Machine-learning estimates for possibly hypothetical materials.

monoclinic Mg3O8Ta2 (space group C2/c, #15), (110)-oriented surface; ML-r2SCAN; ionization energy 7.31 eV
tetragonal Ba2F2MgS2 (space group I4/mmm, #139), (001)-oriented surface; ML-r2SCAN+rVV10; ionization energy 4.67 eV
TlGaO3 (space group P63/mmc), (10-10) surface; ML-r2SCAN; ionization energy 6.14 eV
rhombohedral LiN2Ta (space group R-3m, #166), (10-14)-oriented surface; ML-r2SCAN+rVV10; ionization energy 4.94 eV